Machine-learning estimates, not calculations

Fddd TiGe2(010) on F-43m ZnTe(110); ML-estimated r2SCAN+rVV10 (remark: this method failed a lab check: work of separation); separation work 0.75 J/m^2